Approximate values from a learned model for real and hypothetical materials (not first-principles results):

| Crystal | Space group | Method | Result |
|---|---|---|---|
| Sb$_{7}$O$_{5}$F$_{11}$ | C2 | ML-DD-RSH-CAM with spin-orbit coupling | estimated band-gap energy 6.47 eV |
| ZnInAl2AsSe4 | P1 | ML-r²SCAN+rVV10 | estimated band-gap energy 2.06 eV |
| (0 1 1)-oriented Rb$_{2}$AgNbTe$_{4}$ surface | Fddd | ML-r²SCAN+rVV10 | E$_{vac}$ − E$_{VBM}$ 4.23 eV |
| BiIn$_{2}$O$_{2}$F$_{5}$ | Pnma | ML-r²SCAN+rVV10 | hole effective mass m$_{h}$* 3.3 m0 |